Al0.375Ga0.625As–Al0.125Ga0.875As heterointerface, coherently strained to (001)-oriented GaAs0.875Sb0.125 | ML-HSE06 with spin–orbit coupling (remark: this method failed a lab check) | conduction band lineup (Al0.125Ga0.875As measured from Al0.375Ga0.625As) -0.24 eV
In0.1875Al0.8125As–Si heterointerface, coherently strained to (110)-oriented ZnSe | ML-HSE06 with spin–orbit coupling (remark: this method failed a lab check) | conduction band lineup (Si measured from In0.1875Al0.8125As) -0.37 eV
InAs–In0.3125Ga0.6875As heterointerface, coherently strained to (001)-oriented GaSb | ML-HSE06 with spin–orbit coupling (remark: this method failed a lab check) | conduction band lineup (In0.3125Ga0.6875As measured from InAs) 0.08 eV
In0.3125Al0.6875As/Hg0.125Zn0.875S0.0625Se0.9375 on In0.4375Ga0.5625P(001) | ML-HSE06 with spin–orbit coupling (remark: this method failed a lab check) | conduction band lineup (Hg0.125Zn0.875S0.0625Se0.9375 measured from In0.3125Al0.6875As) -0.43 eV
Si–Si0.375Ge0.625 heterointerface, coherently strained to (001)-oriented Si0.5Ge0.5 | ML-HSE06 with spin–orbit coupling (remark: this method failed a lab check) | conduction band lineup (Si0.375Ge0.625 measured from Si) 0.53 eV
In0.25Al0.1875Ga0.5625As–In0.5Al0.5As0.625Sb0.375 heterointerface, coherently strained to (001)-oriented GaP | ML-HSE06 with spin–orbit coupling (remark: this method failed a lab check) | conduction band lineup (In0.5Al0.5As0.625Sb0.375 measured from In0.25Al0.1875Ga0.5625As) -0.26 eV
In0.375Ga0.625As0.3125Sb0.6875–GaSb heterointerface, coherently strained to (001)-oriented InAs | ML-HSE06 with spin–orbit coupling (remark: this method failed a lab check) | conduction band lineup (GaSb measured from In0.375Ga0.625As0.3125Sb0.6875) 0.42 eV
In0.375Al0.375Ga0.25As–MgSe heterointerface, coherently strained to (001)-oriented In0.048Ga0.952As | ML-HSE06 with spin–orbit coupling (remark: this method failed a lab check) | conduction band lineup (MgSe measured from In0.375Al0.375Ga0.25As) 0.33 eV
GaSb/In0.5Al0.3125Ga0.1875As0.125P0.875 on Si(001) | ML-HSE06 with spin–orbit coupling (remark: this method failed a lab check) | conduction band lineup (In0.5Al0.3125Ga0.1875As0.125P0.875 measured from GaSb) 0.09 eV
Al0.75Ga0.25As0.375Sb0.625/In0.5625Ga0.4375As on InP(001) | ML-HSE06 with spin–orbit coupling (remark: this method failed a lab check) | conduction band lineup (In0.5625Ga0.4375As measured from Al0.75Ga0.25As0.375Sb0.625) -1.01 eV
GaSb–Al0.25Ga0.75As0.5625Sb0.4375 heterointerface, coherently strained to (001)-oriented InP | ML-HSE06 with spin–orbit coupling (remark: this method failed a lab check) | conduction band lineup (Al0.25Ga0.75As0.5625Sb0.4375 measured from GaSb) -0.24 eV
Hg0.375Cd0.625Te/CdSe0.5Te0.5 on Zn0.5Cd0.5Te(001) | ML-HSE06 with spin–orbit coupling (remark: this method failed a lab check) | conduction band lineup (CdSe0.5Te0.5 measured from Hg0.375Cd0.625Te) 0.09 eV